Machine-learning estimates, not calculations

rhombohedral LiTaO3, interstitially diffusing Fe in charge state +3 by ML-estimated r2SCAN → migration barrier 1.91 eV
zinc-blende ZnSe, Ru_int in the +2 charge state by ML-estimated HSE06 → migration barrier 1.18 eV
2H-AlN, As_Al-V_N complex by ML-estimated HSE06 → binding energy (Fermi level at the valence band's top) -2.12 eV
InGaAs2, Hf in interstitial configuration, q = +1, ordered zinc-blende by ML-predicted HSE06 → diffusion barrier 1.34 eV
tetragonal SrTiO3 [I4/mcm], 1NN complex of a single Nb atom replacing Ti with substitutional As on the O site by ML-HSE06 (remark: shallow levels aren't counted) → transition level above valence band (+6/+4) 1.43 eV
α-SnO [P4/nmm], K_Sn-Zr_Sn complex by estimated HSE06 (remark: shallow levels aren't counted) → CBM-referenced depth of ε(0/-1) 0.47 eV
rhombohedral LaAlO3, Nb on Al's site next to a vacancy of Al by ML-predicted HSE06 → binding energy (positive if they attract) (Fermi level at the valence band's top) -0.46 eV
hexagonal GaN, Hf_Ga-Be_i pair by ML-HSE06 → binding energy (attraction positive) for Hf_Ga(+1) + Be_i(+2) + 2 e⁻ → Hf_Ga–Be_i(+1) -0.18 eV
zinc-blende ZnTe, Ge_Zn bound to a nearest-neighbour Zn vacancy [0] by estimated HSE06 → activation energy for migration 1.75 eV
bulk 2H-MoS2, +1 state of mobile interstitial F by ML-estimated r2SCAN → long-range migration barrier 1.2 eV
beta-Ga2O3 [C2/m], Nb on Ga's site next to interstitial Cu by ML-predicted HSE06 → binding energy (positive if they attract) (Nb_Ga(+1) + Cu_i(+1) → Nb_Ga–Cu_i(+2)) -0.13 eV
diamond (C), interstitial Cl atom directly beside substitutional Sr on the C site by ML-estimated HSE06 (remark: shallow levels aren't counted) → +1/0 level below the conduction band minimum 3.39 eV
polar orthorhombic HfO2 [Pca21], nearest-neighbor pair of an extra, interstitial O atom and Al in place of one Hf atom by ML-estimated HSE06 → binding energy (positive if they attract) (Fermi level at mid-gap) 0.2 eV
Hf0.5Zr0.5O2 in hafnia's polar orthorhombic form, with Hf and Zr in alternate (001) planes, nearest-neighbor pair of Na substituting for Zr and In replacing a Hf atom by surrogate HSE06 → fixed-charge binding energy for In_Hf(-1) + Na_Zr(-3) → In_Hf–Na_Zr(-4) -0.35 eV
h-BN, 1NN complex of substitutional Re on the B site with an extra Ni atom between lattice sites by ML-predicted HSE06 (remark: shallow levels aren't counted) → E(0/-1) − E_VBM 4.53 eV
zircon-type HfSiO4, Fe_Si-Sc_Si complex by ML-estimated HSE06 → E_B (neutral) 0.95 eV